Surrogate-model predictions

compound  method  remark  work of separation W_sep [J m-2]
orthorhombic SiS2 (010) covered by monoclinic CoGe (110)  ML-predicted r2SCAN+rVV10  this method failed a lab check: work of separation  0.68
tetragonal Hf3Te2 (001) covered by cubic TaC (100)  ML-predicted r2SCAN+rVV10  -  0.7
tetragonal Cr5B3 (101) covered by bcc Ta (110)  ML-predicted r2SCAN+rVV10  -  5.79
I222 Ag2BaSnS4(010) on R-3m TlSbTe2(01-12)  ML-predicted r2SCAN+rVV10  -  0.48
tetragonal Mo5Ge3 (110) covered by cubic YZn (111)  ML-predicted r2SCAN+rVV10  -  2.94
cubic ZrMo2 (100) covered by cubic ScAl3 (100)  ML-predicted r2SCAN+rVV10  -  3.82
Fd-3m MgAl2O4(100) on Imma Zn2SnO4(010) [spinel (110)]  ML-predicted r2SCAN+rVV10  -  2.76
chalcopyrite CaGeN2 (110) covered by cubic CeO2 (110)  ML-predicted r2SCAN+rVV10  -  1.79
tetragonal BaS3 (001) covered by cubic LaSe (100)  ML-predicted r2SCAN+rVV10  this method failed a lab check: work of separation  1.75
cubic RbGeI3 (100) covered by tetragonal BaTiO3 (100)  ML-predicted r2SCAN+rVV10  -  0.68
Fm-3m RbBr(100) on P41212 SiO2(001)  ML-predicted r2SCAN+rVV10  -  1.19
pyrite-type RuTe2 (110) covered by orthorhombic PtGe2 (101)  ML-predicted r2SCAN+rVV10  this method failed a lab check: work of separation  1.43
cubic Co2MnGa (110) covered by cubic PrB6 (111)  ML-predicted r2SCAN+rVV10  -  2.74
Im-3m Nb(110) on I4/mmm ZrH2(101)  ML-predicted r2SCAN+rVV10  -  2.99
rock-salt TbN (100) covered by trigonal MgI2 (0001)  ML-predicted r2SCAN+rVV10  -  0.26
tetragonal Cu2S (102) covered by rhombohedral RbLuSe2 (11-20)  ML-predicted r2SCAN+rVV10  -  0.7
Pm-3m VRh3(110) on Fdd2 Y3Ge5(011)  ML-predicted r2SCAN+rVV10  -  4.16
hexagonal SrAg5 (11-21) covered by cubic SrPd2 (111)  ML-predicted r2SCAN+rVV10  -  1.84
trigonal ZrSe2 (0001) covered by orthorhombic Pd2B (101)  ML-predicted r2SCAN+rVV10  this method failed a lab check: work of separation  0.77
hexagonal GaN (0001)B covered by AuCu3-type TmIn3 (111)  ML-predicted r2SCAN+rVV10  this method failed a lab check: work of separation  3.05
orthorhombic HfSi2 (010) covered by hexagonal YB2 (10-10)  ML-predicted r2SCAN+rVV10  -  4.01
cubic ScNiBi (110) covered by rutile RuO2 (110)  ML-predicted r2SCAN+rVV10  this method failed a lab check: work of separation  2.61
Al3Sc (111) in contact with C (111) (diamond type)  ML-predicted r2SCAN+rVV10  this method failed its lab check  1.24
orthorhombic RbO (001) covered by rutile IrO2 (101)  ML-predicted r2SCAN+rVV10  this method failed a lab check: work of separation  0.57
Ca(001) on SnO(001) (litharge structure)  ML-predicted r2SCAN+rVV10  this method failed a lab check: a work of adhesion's change between two substrates  0.57
orthorhombic ZnSiN2 (100) covered by orthorhombic K2S3 (110)  ML-predicted r2SCAN+rVV10  -  0.69
fcc Al (111) covered by trigonal NiTe2 (0001)  ML-predicted r2SCAN+rVV10  -  0.93
Zr(0001) on ScB2(10−11) (aluminium diboride structure)  ML-predicted r2SCAN+rVV10  this method has passed no lab check, and failed one on pairs that react  3.6
half-Heusler YNiSb (100) covered by rhombohedral AgScO2 (01-12)  ML-predicted r2SCAN+rVV10  -  1.52
cubic HfC (100) covered by cubic MgAu (100)  ML-predicted r2SCAN+rVV10  -  2.79
cementite-type Cr3C (010) covered by cubic ZrB12 (111)  ML-predicted r2SCAN+rVV10  -  6.87
orthorhombic SrGd2O4 (001) covered by trigonal Cs2PtC2 (11-20)  ML-predicted r2SCAN+rVV10  -  1.11